1. Al18Ga14Sc8O60 glass: ML-r²SCAN (remark: a learned potential made the glass) predicted electronic gap counting tail states 3.8 eV
2. As4BaBe2FeSb2 [P41212, no. 92]: ML-r²SCAN ε∞ (r2SCAN) 18
3. Cr3(VO4)2 [P21/c]: ML-r²SCAN+U and PBEsol+U electronic part of the relative permittivity (εel) 7.4
4. Al2NiPaPt (112) surface [P4/nmm, no. 129]: ML-RPBE adsorption energy of CO calculated with the RPBE functional -1.5 eV